Estimated by a model fitted to DFT

hexagonal ZrB2 (0001)/hexagonal BN (0001) junction
functional: ML-estimated r²SCAN+rVV10
remark: this method failed a lab check: work of separation
work of separation per unit area: 0.7 J m⁻²

Fm-3m VH2(111) on R-3m NaYS2(0001)
functional: ML-estimated r²SCAN+rVV10
remark: this method failed a lab check: work of separation
work of separation per unit area: 0.3 J m⁻²

tetragonal Zr2Ni (110)/tetragonal V5Si3 (101) junction
functional: ML-estimated r²SCAN+rVV10
work of separation per unit area: 4.2 J m⁻²

hexagonal TaB2 (0001)/rhombohedral LiTaO3 (11-20) junction
functional: ML-estimated r²SCAN+rVV10
remark: this method failed a lab check: work of separation
work of separation per unit area: 2.5 J m⁻²

film of Al (111) on matlockite-structured BiOCl (001)
functional: ML-estimated r²SCAN+rVV10
remark: this method failed a lab check: a work of adhesion's change between two substrates
interface separation energy: 0.3 J m⁻²

hexagonal MnSb (10-11)/triclinic Fe3Al2Si3 (001) junction
functional: ML-estimated r²SCAN+rVV10
remark: this method failed a lab check: work of separation
work of separation per unit area: 2.5 J m⁻²

cubic ZrRh3 (111)/hexagonal Hf (0001) junction
functional: ML-estimated r²SCAN+rVV10
work of separation per unit area: 5.2 J m⁻²

film of Ba (110) on molybdenum disilicide-structured WSi2 (110)
functional: ML-estimated r²SCAN+rVV10
remark: this method has passed no lab check, and failed one on pairs that react
interface separation energy: 2 J m⁻²

hexagonal InGaO3 (0001)/rhombohedral CrGeTe3 (0001) junction
functional: ML-estimated r²SCAN+rVV10
work of separation per unit area: 0.3 J m⁻²

Pm-3m VTc(110) on P63/mcm Ti5Si3(10-10)
functional: ML-estimated r²SCAN+rVV10
work of separation per unit area: 5.5 J m⁻²

F-43m GaP(110) on R-3m Bi2Te2Se(0001)
functional: ML-estimated r²SCAN+rVV10
work of separation per unit area: 0.3 J m⁻²

cubic Mo3Ge (111)/orthorhombic Y4C5 (100) junction
functional: ML-estimated r²SCAN+rVV10
work of separation per unit area: 2.4 J m⁻²

tetragonal MoO2 (100)/monoclinic MoTe2 (001) junction
functional: ML-estimated r²SCAN+rVV10
work of separation per unit area: 0.3 J m⁻²

tetragonal CuAlTe2 (001)/rhombohedral LiRhO2 (10-14) junction
functional: ML-estimated r²SCAN+rVV10
work of separation per unit area: 0.7 J m⁻²

tetragonal Sr2Nb5O9 (001)/cubic Sr3SnO (100) junction
functional: ML-estimated r²SCAN+rVV10
work of separation per unit area: 1.3 J m⁻²

rhombohedral AgScO2 (0001)/cubic AlAs (110) junction
functional: ML-estimated r²SCAN+rVV10
work of separation per unit area: 1.8 J m⁻²